Estimates for ideal, clean interfaces

Calculations on TiB(001) on NiSi(111) with ML-estimated r²SCAN+rVV10 yield a work per unit area to separate the interface into two free surfaces of 4.41 J/m^2.
Calculations on Fd-3m TiW(111) [bcc (111)] on I4/mmm Y2BiO2(103) with ML-estimated r²SCAN+rVV10 yield a work per unit area to separate the interface into two free surfaces of 2.12 J/m^2.
Calculations on IrO2(100) on Al(110) with ML-estimated r²SCAN+rVV10 yield a work per unit area to separate the interface into two free surfaces of 4.54 J/m^2.
Calculations on Pt3Ge(211) on YIr2(111) with ML-estimated r²SCAN+rVV10 yield a work per unit area to separate the interface into two free surfaces of 4.45 J/m^2.
With ML-estimated r²SCAN+rVV10, we obtain for α-cristobalite-type SiO2(001) covered by Ru(0001) (remark: this method failed a lab check: a work of adhesion's change between two substrates) a reversible work per unit area to separate the interface into two free surfaces of 2.11 J/m^2.
Calculations on Ti5Si3(10-10) on SmRh(100) with ML-estimated r²SCAN+rVV10 yield a work per unit area to separate the interface into two free surfaces of 4.55 J/m^2.
With ML-estimated r²SCAN+rVV10, we obtain for Hf5Ge3(10-10) on GaAs(110) (remark: this method failed a lab check: work of separation) a work per unit area to separate the interface into two free surfaces of 2.41 J/m^2.
Calculations on TaS2(0001) on RbLaSe2(0001) with ML-estimated r²SCAN+rVV10 (remark: this method failed a lab check: work of separation) yield a work per unit area to separate the interface into two free surfaces of 0.4 J/m^2.
Calculations on Pm-3n Mo3Si(111) on P4/mmm MnAl(001) with ML-estimated r²SCAN+rVV10 yield a work per unit area to separate the interface into two free surfaces of 4.37 J/m^2.
Calculations on InP(111)B on BaSe3(100) with ML-estimated r²SCAN+rVV10 yield a work per unit area to separate the interface into two free surfaces of 1.3 J/m^2.
With ML-estimated r²SCAN+rVV10, we obtain for Pt3Ge2(001) on BiCuS2(001) (remark: this method failed a lab check: work of separation) a work per unit area to separate the interface into two free surfaces of 0.82 J/m^2.
With ML-estimated r²SCAN+rVV10, we obtain for Cmcm ScSi(010) on I41/amd ZrSiO4(100) (remark: this method failed a lab check: work of separation) a work per unit area to separate the interface into two free surfaces of 1.03 J/m^2.
Calculations on Fm-3m RbF(100) on I-4 Cu2ZnGeTe4(001) with ML-estimated r²SCAN+rVV10 yield a work per unit area to separate the interface into two free surfaces of 0.45 J/m^2.
Calculations on Rb2PbCl6(110) on InAs(110) with ML-estimated r²SCAN+rVV10 yield a work per unit area to separate the interface into two free surfaces of 0.71 J/m^2.
With ML-estimated r²SCAN+rVV10, we obtain for ZrN(110) covered by Ir(111) (remark: this method has passed no lab check, and failed one on pairs that react) a reversible work per unit area to separate the interface into two free surfaces of 3.93 J/m^2.
With ML-estimated r²SCAN+rVV10, we obtain for MnBi(10-10) on Cu3Au(110) a work per unit area to separate the interface into two free surfaces of 1.65 J/m^2.
Calculations on fcc Co(111) on NbRu(110) with ML-estimated r²SCAN+rVV10 yield a work per unit area to separate the interface into two free surfaces of 4.91 J/m^2.
With ML-estimated r²SCAN+rVV10, we obtain for TiAl-terminated Ti3AlN(001) covered by V(110) (remark: this method has passed no lab check, and failed one on pairs that react) a reversible work per unit area to separate the interface into two free surfaces of 3.72 J/m^2.
Calculations on Pd4S(100) on NiWO4(120) with ML-estimated r²SCAN+rVV10 (remark: this method failed a lab check: work of separation) yield a work per unit area to separate the interface into two free surfaces of 1.31 J/m^2.
Calculations on Nb2GaC(0001) on trigonal Si3N4(10-10) with ML-estimated r²SCAN+rVV10 (remark: this method failed a lab check: work of separation) yield a work per unit area to separate the interface into two free surfaces of 3.57 J/m^2.
Calculations on AlInAs2(001) [zincblende (100)] on ZnSe(110) with ML-estimated r²SCAN+rVV10 yield a work per unit area to separate the interface into two free surfaces of 0.48 J/m^2.
Calculations on brookite-type TiO2(001) covered by V(110) with ML-estimated r²SCAN+rVV10 (remark: this method failed a lab check: a work of adhesion's change between two substrates) yield a reversible work per unit area to separate the interface into two free surfaces of 2.86 J/m^2.
With ML-estimated r²SCAN+rVV10, we obtain for rhombohedral GeTe(11-20) on Ca2Nb2O7(110) a work per unit area to separate the interface into two free surfaces of 0.42 J/m^2.
Calculations on Ni3Se2(10-11) on Ti2InN(0001) with ML-estimated r²SCAN+rVV10 yield a work per unit area to separate the interface into two free surfaces of 3.54 J/m^2.
With ML-estimated r²SCAN+rVV10, we obtain for Ta2C(0001) on AuSn4(010) a work per unit area to separate the interface into two free surfaces of 3.15 J/m^2.
Calculations on Cu(111) on tetragonal GeO2(100) with ML-estimated r²SCAN+rVV10 (remark: this method failed a lab check: work of separation) yield a work per unit area to separate the interface into two free surfaces of 0.69 J/m^2.
Calculations on I4/mcm Ir3Si(001) on Fd-3m Bi2Ru2O7(100) with ML-estimated r²SCAN+rVV10 yield a work per unit area to separate the interface into two free surfaces of 2.23 J/m^2.
With ML-estimated r²SCAN+rVV10, we obtain for MgB2(0001) on Mo3B2(100) a work per unit area to separate the interface into two free surfaces of 5.14 J/m^2.
Calculations on CoB(210) on HfSi2(010) with ML-estimated r²SCAN+rVV10 yield a work per unit area to separate the interface into two free surfaces of 4 J/m^2.
With ML-estimated r²SCAN+rVV10, we obtain for CoSi2(110) covered by Pt3Sn(111) (remark: this method has passed no lab check, and failed one on pairs that react) a reversible work per unit area to separate the interface into two free surfaces of 3.17 J/m^2.
With ML-estimated r²SCAN+rVV10, we obtain for C2/m NbSb2(001) on P-421m BaS3(100) (remark: this method failed a lab check: work of separation) a work per unit area to separate the interface into two free surfaces of 2.3 J/m^2.
Calculations on SrSn(010) on Ba3P14(010) with ML-estimated r²SCAN+rVV10 (remark: this method failed a lab check: work of separation) yield a work per unit area to separate the interface into two free surfaces of 0.59 J/m^2.